In6Ge2Pb6Se4O27 in Pna21 by ML-DFT-r2SCAN -> estimated SOC-corrected minimum direct gap 2.89 eV
KBi(PO3)Cl3 in P2_1/c by ML-DFT-r2SCAN -> estimated SOC-corrected minimum direct gap 3.56 eV
RaHf(BO3)2 in R-3 by ML-DFT-HSE06 -> estimated SOC-corrected minimum direct gap 6.48 eV
K3ReO4(OH)2 in P2_1/m by ML-DFT-HSE06 -> estimated SOC-corrected minimum direct gap 4.42 eV
FrBiCl14 in P1 by ML-DFT-HSE06 -> estimated SOC-corrected minimum direct gap 3.39 eV
K2BrClF8 in Pmma by ML-DFT-r2SCAN -> estimated SOC-corrected minimum direct gap 3.61 eV
HgBiCl4 in C2/c by ML-r2SCAN+rVV10 -> estimated SOC-corrected minimum direct gap 2.60 eV
K4PdAs2S8 in P-1 by ML-DFT-HSE06 -> estimated SOC-corrected minimum direct gap 2.84 eV
Y4AlSbO9 in Aea2 by ML-DFT-HSE06 -> estimated SOC-corrected minimum direct gap 4.55 eV
CeFe2O5 in Pnma by ML-DFT-HSE06 -> estimated SOC-corrected minimum direct gap 2.52 eV
HgCd2O2(OH)Cl in C2/m by ML-r2SCAN+rVV10 -> estimated SOC-corrected minimum direct gap 1.61 eV
Hf2MgZnBi4O12 in P1 by ML-DFT-HSE06 -> estimated SOC-corrected minimum direct gap 3.65 eV
C16H14Cu4I5N in Pc by ML-r2SCAN+rVV10 -> estimated SOC-corrected minimum direct gap 1.16 eV
AlRhZrO5 in Pbam by ML-DFT-HSE06 -> estimated SOC-corrected minimum direct gap 3.09 eV
K3ScSb2O6 in P-3m1 by ML-DFT-HSE06 -> estimated SOC-corrected minimum direct gap 3.98 eV
Th3TaAs2N4 in R3m by ML-DFT-HSE06 -> estimated SOC-corrected minimum direct gap 0.90 eV
Sn4BiSbO8 in Amm2 by ML-DFT-HSE06 -> estimated SOC-corrected minimum direct gap 2.35 eV
WSi31 in Pc by ML-DFT-HSE06 -> estimated SOC-corrected minimum direct gap 0.75 eV
Li2MgH7 in C2/c by ML-r2SCAN+rVV10 -> estimated SOC-corrected minimum direct gap 2.69 eV
Rb3Hg2PaO6 in C2/m by ML-DFT-HSE06 -> estimated SOC-corrected minimum direct gap 3.70 eV
Tl2HfF6 in Immm by ML-DFT-HSE06 -> estimated SOC-corrected minimum direct gap 5.51 eV
Bi3O4I in Pnna by ML-DFT-r2SCAN -> estimated SOC-corrected minimum direct gap 2.33 eV
Sr2NaMnO6 in I4/m by ML-DFT-r2SCAN -> estimated SOC-corrected minimum direct gap 0.55 eV
CsNa2NpO5 in Immm by ML-DFT-HSE06 -> estimated SOC-corrected minimum direct gap 2.62 eV
Sr3Ca6As2PN3 in P2_1/c by ML-DFT-HSE06 -> estimated SOC-corrected minimum direct gap 1.77 eV
Ba2AgCuTe2F2 in P-4m2 by ML-DFT-HSE06 -> estimated SOC-corrected minimum direct gap 2.17 eV
Na5Li6Y3Mg2As8 in C2/c by ML-DFT-HSE06 -> estimated SOC-corrected minimum direct gap 1.47 eV
KCdBiBr6 in P312 by ML-r2SCAN+rVV10 -> estimated SOC-corrected minimum direct gap 2.77 eV
K3GeTe3 in C2/c by ML-r2SCAN+rVV10 -> estimated SOC-corrected minimum direct gap 1.52 eV
FrPaH2Cl8 in P-1 by ML-DFT-HSE06 -> estimated SOC-corrected minimum direct gap 4.09 eV
CsBiMgSe3 in Cmcm by ML-r2SCAN+rVV10 -> estimated SOC-corrected minimum direct gap 1.26 eV
Ba3CaP2Cl2 in Cm by ML-DFT-HSE06 -> estimated SOC-corrected minimum direct gap 1.92 eV